tetragonal Ba2ZrS4(001)/orthorhombic CsS(101)
functional: ML-r2SCAN+rVV10
remark: this method failed a lab check
W_sep: 0.34 J/m²

cubic ScAl3(111)/orthorhombic NiB(010), lattice match 2
functional: ML-r2SCAN+rVV10
remark: this method failed a lab check
W_sep: 2.82 J/m²